## Fe3S2Se (Cmm2)
ML-r2SCAN+rVV10 results
effective mass of electrons: 3 m₀

## Ac4F16KRb2Tl (Fdd2)
ML-r²SCAN results
effective mass of electrons: 2.0 m₀

## CuMg2TeO6 (P1)
ML-r²SCAN results
effective mass of electrons: 14 m₀

## cesium magnesium bromide (Pnma)
ML-r2SCAN+rVV10 results
effective mass of electrons: 0.3 m₀